Surrogate-model predictions for known or invented materials (not calculations).

According to ML-r2SCAN+rVV10, amorphous In–Se–S (27 at.% In, 36 at.% Se and 37 at.% S) (remark: a learned potential made the glass) has a ΔE_form of -0.36 eV atom⁻¹.

According to ML-r2SCAN+rVV10, amorphous aluminum hafnium silicon oxynitride (Al₀.₄₉Hf₀.₂₆Si₀.₂₅O₁.₅₅₂N₀.₁₃₅) (remark: a learned potential made the glass) has a ΔE_form of -3.10 eV atom⁻¹.

According to ML-r2SCAN+rVV10, amorphous lanthanum zirconium oxynitride (La₀.₇₅Zr₀.₂₅O₁.₄₈₃N₀.₀₉₅) (remark: a learned potential made the glass) has a ΔE_form of -3.56 eV atom⁻¹.

According to ML-r2SCAN+rVV10, amorphous niobium zirconium oxynitride (Nb₀.₅₂Zr₀.₄₈O₀.₉₀₄N₀.₉₀₄) (remark: a learned potential made the glass) has a ΔE_form of -2.30 eV atom⁻¹.

At the ML-r2SCAN+rVV10 level, amorphous Zn₀.₄₁Si₀.₃₅Zr₀.₁₈Ge₀.₀₆Ox (remark: a learned potential made the glass) shows a ΔE_form of -2.57 eV atom⁻¹.

At the ML-r2SCAN+rVV10 level, amorphous WBOx (W:B = 76:24) (remark: a learned potential made the glass) shows a ΔE_form of -2.24 eV atom⁻¹.

At the ML-r2SCAN+rVV10 level, amorphous Ta–C–N (62 at.% Ta, 9 at.% C and 29 at.% N, mass density 2.466 g cm⁻³) (remark: a learned potential made the glass) shows a ΔE_form of -0.54 eV atom⁻¹.

According to ML-r2SCAN+rVV10, amorphous Ta₀.₇₃Sr₀.₂₇Ox (remark: a learned potential made the glass) has a ΔE_form of -3.15 eV atom⁻¹.

At the ML-r2SCAN+rVV10 level, amorphous Ta₀.₃₅Nb₀.₂₉Hf₀.₁₉Si₀.₁₇Ox (remark: a learned potential made the glass) shows a ΔE_form of -3.07 eV atom⁻¹.

At the ML-r2SCAN+rVV10 level, amorphous Ti–As–S (60 at.% Ti, 4 at.% As and 36 at.% S) (remark: a learned potential made the glass) shows a ΔE_form of -1.08 eV atom⁻¹.

According to ML-r2SCAN+rVV10, amorphous Si46Nb47Ti7 oxide (remark: a learned potential made the glass) has a ΔE_form of -2.91 eV atom⁻¹.

According to ML-r2SCAN+rVV10, amorphous Ge–P–Se (30 at.% Ge, 28 at.% P and 42 at.% Se) (remark: a learned potential made the glass) has a ΔE_form of -0.05 eV atom⁻¹.

At the ML-r2SCAN+rVV10 level, amorphous Ta69Se31 (remark: a learned potential made the glass) shows a ΔE_form of -0.32 eV atom⁻¹.

According to ML-r2SCAN+rVV10, amorphous Al–Ge–As (27 at.% Al, 14 at.% Ge and 59 at.% As) (remark: a learned potential made the glass) has a ΔE_form of -0.33 eV atom⁻¹.

At the ML-r2SCAN+rVV10 level, amorphous Si₀.₆₂La₀.₂₅Al₀.₁₃Ox (remark: a learned potential made the glass) shows a ΔE_form of -3.22 eV atom⁻¹.

According to ML-r2SCAN+rVV10, amorphous Hf₀.₄₇Zr₀.₄₄Bi₀.₀₉Ox (remark: a learned potential made the glass) has a ΔE_form of -3.52 eV atom⁻¹.